Q: What does ML-r²SCAN+rVV10 shifted to the HSE06 gap give for Bi8AsP7O24F16 in P21/m?
A: The ideal PCE at 0.5 μm absorber thickness (direct transitions only) is 0.0 %.

Q: What does ML-r²SCAN shifted to the HSE06 gap give for K3Th(PO4)(P2O7) in R-3?
A: The RI at 589 nm is 1.60.

Task: estimate the ML-DFT (r2SCAN) result for intermetallic Pd<sub>6</sub>TiSn in P4/mmm, #123.
Answer: ε″ (interband, 0.75 eV) 37.2

Task: estimate the ML-r²SCAN+rVV10 result for magnesium indium iodide (MgInI<sub>3</sub>) in Pnma, #62.
Answer: energy separation between the two lowest conduction bands 0.02 eV